Surrogate-model predictions for materials that may not exist:

calcium in aluminum at 500 K was studied in ML-r²SCAN, where its free energy of grain boundary segregation equals -1.1 eV.
P-3m1 Sb2Te(0001) deposited on Fm-3m SrO(100) was studied in ML-r²SCAN+rVV10 (remark: this method failed a lab check), where its work of separation equals 0.3 J/m2.
Within ML-DD-RSH-CAM with spin-orbit coupling, Cr3Co3Ni9RhS24 (P-1) is found to have a predicted bandgap energy of 0.7 eV.
Interstitial hydrogen in Ba4Sn3O10 (I4/mmm) was studied in ML-r²SCAN with HSE06 band edges (remark: further charges may be stable), where its (0/+1) donor level above the valence band equals 3.1 eV.
Within ML-r²SCAN+rVV10 with HSE06 band edges, Sb2Te3 monolayer in contact with Pb(110) (remark: this method failed a lab check) is found to have a barrier height ΦBn of -0.3 eV.
Within ML-HSE, CrInO3(11-20) surface (P6_3cm) (from the bulk band edges) is found to have an ionization potential (IP) of 6.3 eV.
Ba2GaN (Pnma) was studied in ML-HSE, where its predicted bandgap energy equals 0.0 eV.
Within ML-r²SCAN, a Ru3Cr electrode on a-HfO2, with 4.5 O/nm² at the interface (remark: a learned potential made the glass) is found to have an unrelaxed work of separation of 2.4 J/m2.